## Ba3Cu2AsP7Ir6Pd2 (C2/m)
ML-r2SCAN results
ρλ along the most favorable axis: 18 ×10⁻¹⁶ Ω m²

## triclinic As16Ge12MgP3 (P1)
ML-r2SCAN results
ρλ along the most favorable axis: 54 ×10⁻¹⁶ Ω m²

## Ir2YSn (P4/mmm)
ML-r2SCAN results
ρλ along the most favorable axis: 8 ×10⁻¹⁶ Ω m²

## La2Ir7Al12 (P-6)
ML-r2SCAN results
ρλ along the most favorable axis: 13 ×10⁻¹⁶ Ω m²

## orthorhombic Ba2CaHf6Sn3 (Cmcm)
ML-r2SCAN results
ρλ along the most favorable axis: 21 ×10⁻¹⁶ Ω m²

## Ho4Sc5TeAs4Se (Immm)
ML-r²SCAN+rVV10 results
ρλ along the most favorable axis: 20 ×10⁻¹⁶ Ω m²

## triclinic AlPd4Sc3Y2 (P1)
ML-r2SCAN results
ρλ along the most favorable axis: 16 ×10⁻¹⁶ Ω m²

## rhombohedral LuMnO6Sr2 (R-3)
ML-r2SCAN results
ρλ along the most favorable axis: 34 ×10⁻¹⁶ Ω m²

## Hf3TaMn3Rh5 (P3m1)
ML-r2SCAN results
ρλ along the most favorable axis: 19 ×10⁻¹⁶ Ω m²

## rhombohedral Cu7MoS24Se7Sn14 (R-3m)
ML-r2SCAN results
ρλ along the most favorable axis: 62 ×10⁻¹⁶ Ω m²

## hexagonal Ag3Hf (P6_3/mmc)
ML-r2SCAN results
ρλ along the most favorable axis: 11 ×10⁻¹⁶ Ω m²

## orthorhombic Ru6Sc5W (Cmmm)
ML-r2SCAN results
ρλ along the most favorable axis: 10 ×10⁻¹⁶ Ω m²

## orthorhombic NiPd6Ti2 (Fmmm)
ML-r2SCAN results
ρλ along the most favorable axis: 14 ×10⁻¹⁶ Ω m²

## tetragonal HfMgNiSc (P4mm)
ML-r2SCAN results
ρλ along the most favorable axis: 13 ×10⁻¹⁶ Ω m²

## hexagonal As10Mg3P4Rh18 (P-6m2)
ML-r2SCAN results
ρλ along the most favorable axis: 20 ×10⁻¹⁶ Ω m²

## Sr5Mg4Ga (P4/mmm)
ML-r2SCAN results
ρλ along the most favorable axis: 16 ×10⁻¹⁶ Ω m²